Estimated by a model fitted to DFT

| crystal | symmetry | case | method | result |
|---|---|---|---|---|
| 4H-SiC | P63mc | P on the C sublattice adjacent to the Mo-on-Si substitution | surrogate HSE06 | stabilization energy of the pair in Mo_Si(+2) + P_C(+1) → Mo_Si–P_C(+3) -0.68 eV |
| zinc-blende SiGe | F-43m | P on the Ge site beside substitutional O on the Si sublattice, an ordered alloy | ML-predicted HSE06 | binding energy associated with O_Si(-2) + P_Ge(+1) → O_Si–P_Ge(-1) 1.61 eV |
| α-Al2O3 | - | nearest-neighbor pair of interstitial manganese and a vacant aluminum site | surrogate HSE06 | defect-pair binding energy for v_Al(-2) + Mn_i(+2) → v_Al–Mn_i(0) 4.67 eV |
| ferroelectric orthorhombic HfO2 | - | N on O's site next to Sc on Hf's site | estimated HSE06 | binding energy of the complex formed via N_O(+1) + Sc_Hf(-1) → N_O–Sc_Hf(0) 0.36 eV |
| α-quartz SiO2 | - | Sn substituting for Si directly beside Re substituting for Si | surrogate HSE06 | charge-conserving binding energy for Re_Si(0) + Sn_Si(-1) → Re_Si–Sn_Si(-1) 0.8 eV |
| monoclinic ZrO2 | - | complex of In substituting for Zr and one Y atom in place of a host Zr atom at nearest-neighbour separation | ML-estimated HSE06 | equilibrium binding energy at mid-gap -0.12 eV |
| rutile GeO2 | P42/mnm | Si on the Ge sublattice immediately neighbouring an interstitial Co atom | ML-HSE06 | charge-neutral pair binding energy 0.14 eV |
| cubic BAs | - | nearest-neighbour configuration of a single Ge atom replacing B and Al at a site normally held by B | ML-estimated HSE06 | E_B (neutral) -0.11 eV |
| HfZrO4 | Pc | one Br atom in place of a host O atom and substitutional La on the Hf site side by side, an ordered alloy | ML-estimated HSE06 | binding energy (positive if they attract) (Br_O(-1) + La_Hf(-1) → Br_O–La_Hf(-2)) 0.4 eV |
| C | Fd-3m | interstitial Na atom with the V_C defect as its nearest neighbour | estimated HSE06 | binding energy (positive if they attract) (v_C(-2) + Na_i(+1) + e⁻ → v_C–Na_i(-2)) 6.68 eV |
| β-Ga2O3 | - | S at a site normally held by O directly beside Y at a site normally held by Ga | ML-estimated HSE06 | binding energy (positive if they attract) (between neutral defects) -0.36 eV |
| wurtzite AlN | - | As occupying one N site in the first coordination shell of the Fe-on-Al substitution | ML-estimated HSE06 | reaction energy gain for As_N(0) + Fe_Al(-1) → As_N–Fe_Al(-1) 0.52 eV |
| germanium | - | complex of F on the Ge sublattice and a single N interstitial at nearest-neighbour separation | ML-estimated HSE06 | binding energy when E_F lies at mid-gap 2.31 eV |
| bixbyite In2O3 | Ia-3 | extra F atom between lattice sites and one Na atom in an interstitial position side by side | ML-estimated HSE06 | complex binding energy with E_F at mid-gap 0.67 eV |
| CuAu-type InGaAs2 | - | one P atom in place of a host In atom and one Cl atom in an interstitial position side by side, an ordered alloy | estimated HSE06 | binding energy (positive if they attract) (between neutral defects) 1.37 eV |
| anatase TiO2 | - | 1NN complex of a single Nb atom replacing Ti with In occupying one Ti site | surrogate HSE06 | pair binding energy at total charge 0 0.09 eV |
| wurtzite GaN | - | interstitial Ni as a nearest neighbour of Sc on the Ga sublattice | ML-HSE06 | binding energy when E_F lies at mid-gap 0.25 eV |
| 2H-WS2 | P63/mmc | oxygen substituting for sulfur beside beryllium in place of one tungsten atom | ML-predicted HSE06 | binding energy with pair and constituents neutral 0.38 eV |
| zinc-blende GaAs | - | Zr_Ga substitutional defect directly beside one As atom in place of a host Ga atom | estimated HSE06 | E_B (neutral) 0.24 eV |
| silicon | - | Pd_Si-Sb_Si complex | surrogate HSE06 | pair binding energy for a Fermi level at the conduction band's bottom 0.69 eV |
| orthorhombic Si2N2O | - | complex of an extra Be atom between lattice sites and Zn occupying one Si site at nearest-neighbour separation | estimated HSE06 | binding energy (positive if they attract) (between neutral defects) 8.23 eV |
| zinc-blende CdTe | F-43m | Ag_Cd-Ti_Cd complex | ML-predicted HSE06 | neutral-state association energy 1.02 eV |
| β-Si3N4 | - | nearest-neighbour pair of one In atom in place of a host Si atom and Br on the N sublattice | ML-predicted HSE06 | complex binding energy with E_F at mid-gap 1.63 eV |